Surrogate-model predictions

Compound & Symmetry & Case & Functional & Result \\
\hline
HfZrO₄ (HZO) & Pc & substitutional phosphorus on the hafnium site neighboring substitutional tantalum on the hafnium site, ordered alloy structure & surrogate hybrid DFT (HSE06) & binding energy (positive if they attract) (P_Hf(-3) + Ta_Hf(-1) → P_Hf–Ta_Hf(-4)) 0.12 eV \\
ZrSiO4 & I41/amd & Be on Si's site next to Ti on Zr's site & ML-hybrid DFT (HSE06) & binding energy (positive if they attract) (Be_Si(+1) + Ti_Zr(0) → Be_Si–Ti_Zr(+1)) 0.39 eV \\
4H-SiC & P63mc & N on C's site next to interstitial K & ML-predicted hybrid DFT (HSE06) & binding energy (positive if they attract) (N_C(+1) + K_i(+1) → N_C–K_i(+2)) -0.48 eV \\
corundum (aluminum oxide) & - & substitutional chlorine on the oxygen site neighboring a nitrogen interstitial defect & ML-estimated hybrid DFT (HSE06) & binding energy (positive if they attract) (between neutral defects) 5.14 eV \\
cubic boron nitride & - & substitutional hafnium on the boron site neighboring substitutional strontium on the boron site & ML-hybrid DFT (HSE06) & binding energy (positive if they attract) (Hf_B(+1) + Sr_B(+1) → Hf_B–Sr_B(+2)) 0.56 eV \\
wurtzite GaN & P63mc & La on Ga's site next to Zn on Ga's site & estimated hybrid DFT (HSE06) & binding energy (positive if they attract) (Fermi level at mid-gap) 0.1 eV \\
β-gallium(III) oxide & C2/m & substitutional arsenic on the oxygen site neighboring a native gallium interstitial & estimated hybrid DFT (HSE06) & binding energy (positive if they attract) (between neutral defects) 2.7 eV \\
HfO2 & Pca21 & Si on Hf's site next to W on Hf's site & ML-predicted hybrid DFT (HSE06) & binding energy (positive if they attract) (Si_Hf(0) + W_Hf(+1) → Si_Hf–W_Hf(+1)) 0.45 eV \\